Estimates only: a machine-learned model predicted what each named method would give, and no value below is a calculation or measurement. Some random noise has been added.

The ML-r2SCAN meta-GGA value of the bulk-to-interface transfer energy (dopant energy at the best interface site minus that in the semiconductor) for arsenic occupying one Si site at the interface that Si(110) forms with CuTe (remark: an idealized interface) is -1.2 eV.
[ML-r2SCAN meta-GGA] The interface segregation energy (lowest-energy interface site minus semiconductor bulk site) for the HfRh/Si(001) interface with an interstitial sulfur atom (remark: an idealized interface) is -2.00 eV.
The ML-r2SCAN meta-GGA data give the bulk-to-interface segregation energy for a single vanadium interstitial at an interface site in the TiSi2 (C54)/Ge(001) stack (remark: an idealized interface) as -3.0 eV.
Within ML-r2SCAN meta-GGA, the best-site segregation energy (interface minus semiconductor interior) for interstitial palladium at an interface site in the ScSi/Si(111) stack (remark: an idealized interface) comes to about -1.29 eV.
The ML-r2SCAN meta-GGA number for the segregation energy (minimum dopant energy over interface sites minus its energy within the semiconductor) of one selenium atom in place of a host Si atom at the interface of Ta2Ni on Si(001) (remark: an idealized interface) is -1.6 eV.
For a system consisting of the YSi/Ge(110) heterointerface hosting a substitutional beryllium atom (remark: an idealized interface), the ML-r2SCAN meta-GGA interface segregation energy (lowest-energy interface site minus semiconductor bulk site) is -1.2 eV.
For an interstitial ruthenium atom at the interface that Si(001) forms with TaC (rock salt) (remark: an idealized interface), the interfacial segregation energy (energy at the preferred interface site, taking the semiconductor interior as zero) at the ML-r2SCAN meta-GGA level of theory is -2.71 eV.
The ML-r2SCAN meta-GGA prediction for the solute segregation energy (energy with the dopant at its preferred interface site less that with it in the semiconductor) of bismuth on the Si sublattice at the interface between a-Zr0.6Tm0.4O1.54N0.17 and Si(001) (remark: an idealized interface; a learned potential made the glass) is about -1.1 eV.
Within ML-r2SCAN meta-GGA, the segregation energy (minimum dopant energy over interface sites minus its energy within the semiconductor) for an interface between YGe and SiGe(001) containing an interstitial manganese atom (remark: an idealized interface) comes to -1.99 eV.
Here the segregation energy (final minus initial energy as the dopant leaves the semiconductor interior for the best interface site) for hafnium at an interstitial site located at the Si(110)/VSi2 boundary (remark: an idealized interface) is given by ML-r2SCAN meta-GGA as -3.2 eV.
Within the ML-r2SCAN meta-GGA approximation, the segregation energy (final minus initial energy as the dopant leaves the semiconductor interior for the best interface site) for a substitutional zinc atom at the junction of a-Si0.9Ge0.1O2 and Si(001) (remark: an idealized interface; a learned potential made the glass) takes the value about -1.18 eV.
In ML-r2SCAN meta-GGA, the segregation energy (negative when the best interface site is more stable than a site inside the semiconductor) associated with Os on Si(110) with the nitrogen interstitial at the interface (remark: an idealized interface) is -1.89 eV.
The ML-r2SCAN meta-GGA data give the segregation energy (energy change on moving the dopant from inside the semiconductor to its most stable interface site) for an interface between YGa2 and Si(111) containing interstitial boron (remark: an idealized interface) as about -2.9 eV.
In this work, the segregation energy (dopant energy at the best interface site minus that inside the semiconductor) for one nitrogen atom in an interstitial position at an interface site in the RhSi/Si(110) stack (remark: an idealized interface) at the ML-r2SCAN meta-GGA level is -1.2 eV.
Method: ML-r2SCAN meta-GGA; property: bulk-to-interface segregation energy; structure: the zinc interstitial where CaGe meets SiGe(001) (remark: an idealized interface); value: -1.9 eV.
Entry for a single silver interstitial sitting between the Tl film and the Si(001) surface (remark: an idealized interface): ML-r2SCAN meta-GGA interface segregation energy (lowest-energy interface site minus semiconductor bulk site) = -2.29 eV.
For one ruthenium atom in an interstitial position at the junction of a-Lu0.8Ti0.2O1.6 and Si(001) (remark: an idealized interface; a learned potential made the glass), ML-r2SCAN meta-GGA gives the bulk-to-interface transfer energy (dopant energy at the best interface site minus that in the semiconductor) as -0.3 eV.
